Machine-learning estimates, not calculations

According to surrogate HSE06, the Sc–Se complex (Sc_{Be}–Se_{O}) in wurtzite BeO (P63mc, #186) (remark: shallow levels aren't counted) has a (+1/−1) thermodynamic transition level above the valence band edge of 7.38 eV.

According to ML-predicted HSE06, the Na–Si complex (Na_{Zn}–Si_{O}) in wurtzite ZnO (P63mc, #186) (remark: shallow levels aren't counted) has a (0/−1) thermodynamic transition level above the valence band edge of 2.06 eV.

At the ML-estimated HSE06 level, the Cd–Fe complex (Cd_{Si}–Fe_{i}) in low quartz (SiO2) (remark: shallow levels aren't counted) shows a (−1/−2) thermodynamic transition level above the valence band edge of 6.77 eV.

According to estimated HSE06, N on Si's site next to O on C's site in 4H-SiC (P63mc) (remark: shallow levels aren't counted) has a (+1/0) thermodynamic transition level above the valence band edge of 2.76 eV.

According to ML-estimated HSE06, the F–vacancy pair (F_{C}–V_{C}) in diamond (C) (remark: shallow levels aren't counted) has a (+2/+1) thermodynamic transition level above the valence band edge of 0.75 eV.

According to surrogate HSE06, the Ge–Te complex (Ge_{Ga}–Te_{O}) in β-Ga2O3 (remark: shallow levels aren't counted) has a (+3/+1) thermodynamic transition level above the valence band edge of 1.16 eV.

According to ML-HSE06, the Mg–Co complex (Mg_{In}–Co_{i}) in CuAu-I ordered In0.5Ga0.5As (P-4m2, #115) (an ordered alloy) (remark: shallow levels aren't counted) has a (+1/0) thermodynamic transition level above the valence band edge of 0.36 eV.

At the ML-predicted HSE06 level, the Cd–Nb complex (Cd_{Hf}–Nb_{Hf}) in baddeleyite-type HfO2 (remark: shallow levels aren't counted) shows a (0/−1) thermodynamic transition level above the valence band edge of 0.93 eV.

According to ML-HSE06, Fe on Hf's site next to Te on O's site in HfZrO4 (Pc) (an ordered alloy) (remark: shallow levels aren't counted) has a (+6/+4) thermodynamic transition level above the valence band edge of 0.78 eV.

According to ML-HSE06, the Ca–Na complex (Ca_{Si}–Na_{i}) in sinoite (Si2N2O) (remark: shallow levels aren't counted) has a (0/−1) thermodynamic transition level above the valence band edge of 1.65 eV.

At the ML-predicted HSE06 level, the Ge–Ta complex (Ge_{Al}–Ta_{Al}) in wurtzite AlN (P63mc, #186) (remark: shallow levels aren't counted) shows a (−1/−2) thermodynamic transition level above the valence band edge of 5.55 eV.

According to surrogate HSE06, S on Sb's site next to a vacancy of Ga in zinc-blende GaSb (F-43m) (remark: shallow levels aren't counted) has a (−1/−2) thermodynamic transition level above the valence band edge of 0.21 eV.

According to ML-predicted HSE06, Si on B's site next to interstitial C in h-BN (P63/mmc) (remark: shallow levels aren't counted) has a (0/−1) thermodynamic transition level above the valence band edge of 2.7 eV.

At the ML-estimated HSE06 level, interstitial Ni next to interstitial Ni in HfSiO4 (I41/amd) (remark: shallow levels aren't counted) shows a (−2/−4) thermodynamic transition level above the valence band edge of 7.2 eV.

At the ML-estimated HSE06 level, the As–vacancy complex (As_{O}–V_{Al}) in θ-Al2O3 (remark: shallow levels aren't counted) shows a (+2/0) thermodynamic transition level above the valence band edge of 2.19 eV.

According to ML-estimated HSE06, the S–Na complex (S_{Ge}–Na_{i}) in α-Ge (remark: shallow levels aren't counted) has a (+1/−1) thermodynamic transition level above the valence band edge of 0.72 eV.

At the ML-HSE06 level, the Mn–Ti complex (Mn_{La}–Ti_{La}) in rhombohedral perovskite LaAlO3 (remark: shallow levels aren't counted) shows a (0/−1) thermodynamic transition level above the valence band edge of 3.29 eV.

According to estimated HSE06, the Sr–Cu complex (Sr_{La}–Cu_{i}) in hexagonal La2O3 (P-3m1, #164) (remark: shallow levels aren't counted) has a (0/−2) thermodynamic transition level above the valence band edge of 4.64 eV.

According to surrogate HSE06, the Ba–Sn complex (Ba_{Zr}–Sn_{Zr}) in monoclinic ZrO2 (remark: shallow levels aren't counted) has a (0/−2) thermodynamic transition level above the valence band edge of 1.74 eV.

According to ML-predicted HSE06, the O–O complex (O_{Si}–O_{i}) in Si-I (remark: shallow levels aren't counted) has a (+1/0) thermodynamic transition level above the valence band edge of 0.39 eV.

According to ML-estimated HSE06, Mg on W's site next to Nb on W's site in 2H-WSe2 (P63/mmc) (remark: shallow levels aren't counted) has a (−1/−2) thermodynamic transition level above the valence band edge of 0.88 eV.

According to ML-predicted HSE06, the Cd–K complex (Cd_{In}–K_{Ga}) in InGaZnO4 (P2/m, #10) (an ordered alloy) (remark: shallow levels aren't counted) has a (+1/0) thermodynamic transition level above the valence band edge of 0.47 eV.

At the surrogate HSE06 level, the vacancy–Cl complex (V_{In}–Cl_{i}) in zinc-blende InP (F-43m, #216) (remark: shallow levels aren't counted) shows a (+1/0) thermodynamic transition level above the valence band edge of 0.19 eV.

According to surrogate HSE06, a defect pair of substitutional N on the As site and a vanadium interstitial defect in cubic GaAs (remark: shallow levels aren't counted) has a (0/−1) thermodynamic transition level above the valence band edge of 1.26 eV.